{"formula": "C15H11NO2S6", "sg": "P-1", "xc": "ML-r2SCAN+rVV10", "cohesion energy [eV/atom]": 4.91}
{"formula": "Sc6SiZn23", "sg": "Fm-3m, No. 225", "xc": "ML-DFT-r2SCAN", "cohesion energy [eV/atom]": 2.41}
{"formula": "Mo7S2Ta10", "sg": "I4/mmm, No. 139", "xc": "ML-r2SCAN+rVV10", "cohesion energy [eV/atom]": 7.24}
{"formula": "Ni2Bi2Se5", "sg": "Pmmn", "xc": "ML-r2SCAN+rVV10", "cohesion energy [eV/atom]": 3.49}
{"formula": "GeSi8Te24Y7", "sg": "R3, No. 146", "xc": "ML-DFT-r2SCAN", "cohesion energy [eV/atom]": 3.90}
{"formula": "copper(II) telluride", "sg": "Pm-3m, No. 221", "xc": "ML-r2SCAN+rVV10", "cohesion energy [eV/atom]": 3.21}
{"formula": "Cs2KTlI4", "sg": "P2/m", "xc": "ML-r2SCAN+rVV10", "cohesion energy [eV/atom]": 2.81}
{"formula": "Rh6RuSm2", "sg": "Pbam, No. 55", "xc": "ML-DFT-r2SCAN", "cohesion energy [eV/atom]": 5.67}
{"formula": "TaFe3Ge2As2", "sg": "P2/m", "xc": "ML-r2SCAN+rVV10", "cohesion energy [eV/atom]": 4.79}
{"formula": "AlSScTe2", "sg": "P2_1/m, No. 11", "xc": "ML-r2SCAN+rVV10", "cohesion energy [eV/atom]": 4.37}
{"formula": "Al5FeMn4", "sg": "Pmn2_1, No. 31", "xc": "ML-DFT-r2SCAN", "cohesion energy [eV/atom]": 3.82}
{"formula": "Os2PaRhW", "sg": "P-31m, No. 162", "xc": "ML-DFT-r2SCAN", "cohesion energy [eV/atom]": 7.38}
{"formula": "Co5Cr2Zn", "sg": "P-3m1, No. 164", "xc": "ML-DFT-r2SCAN", "cohesion energy [eV/atom]": 3.86}
{"formula": "KV2NbO8", "sg": "Pnma", "xc": "ML-DFT-r2SCAN", "cohesion energy [eV/atom]": 5.95}
{"formula": "Ni2Pt8Rh3", "sg": "P-1, No. 2", "xc": "ML-DFT-r2SCAN", "cohesion energy [eV/atom]": 5.53}
{"formula": "HfSc3", "sg": "Pmm2, No. 25", "xc": "ML-DFT-r2SCAN", "cohesion energy [eV/atom]": 4.55}
{"formula": "La5O8", "sg": "I-4, No. 82", "xc": "ML-r2SCAN+rVV10", "cohesion energy [eV/atom]": 6.89}
{"formula": "Fe6GeSc", "sg": "R-3m, No. 166", "xc": "ML-DFT-r2SCAN", "cohesion energy [eV/atom]": 4.57}
{"formula": "H3NaO6Sn2", "sg": "Cm, No. 8", "xc": "ML-r2SCAN+rVV10", "cohesion energy [eV/atom]": 4.33}
{"formula": "Mg3Al2In5Cu10Au8", "sg": "P4/mmm", "xc": "ML-DFT-r2SCAN", "cohesion energy [eV/atom]": 3.45}
{"formula": "Ca2Na7Ni", "sg": "P4/mmm, No. 123", "xc": "ML-DFT-r2SCAN", "cohesion energy [eV/atom]": 1.68}
{"formula": "InMg4NZn", "sg": "Cmcm, No. 63", "xc": "ML-DFT-r2SCAN", "cohesion energy [eV/atom]": 2.51}
{"formula": "Co3CuPt13SbSr", "sg": "Pmc2_1, No. 26", "xc": "ML-DFT-r2SCAN", "cohesion energy [eV/atom]": 5.31}
{"formula": "Co5CrMn3Sc4Ta3", "sg": "Cmcm, No. 63", "xc": "ML-DFT-r2SCAN", "cohesion energy [eV/atom]": 4.93}
{"formula": "ZnCo6Cu2O9", "sg": "R3m", "xc": "ML-r2SCAN+rVV10", "cohesion energy [eV/atom]": 4.78}
{"formula": "Zr3Rh2PtZnIn2", "sg": "Amm2", "xc": "ML-DFT-r2SCAN", "cohesion energy [eV/atom]": 5.21}
{"formula": "Ga36Se18TcTe17", "sg": "P3m1, No. 156", "xc": "ML-r2SCAN+rVV10", "cohesion energy [eV/atom]": 3.33}
{"formula": "Li2N5VZr2", "sg": "Cm, No. 8", "xc": "ML-DFT-r2SCAN", "cohesion energy [eV/atom]": 5.69}
{"formula": "Na7La8Mg9", "sg": "P-3m1", "xc": "ML-DFT-r2SCAN", "cohesion energy [eV/atom]": 2.31}
{"formula": "Ca3Ge2Pd7", "sg": "Pm, No. 6", "xc": "ML-DFT-r2SCAN", "cohesion energy [eV/atom]": 4.26}
{"formula": "KNiRh", "sg": "I4_1/amd, No. 141", "xc": "ML-DFT-r2SCAN", "cohesion energy [eV/atom]": 3.31}
{"formula": "AlGaB2Ir2Os2", "sg": "Pmmm", "xc": "ML-DFT-r2SCAN", "cohesion energy [eV/atom]": 6.58}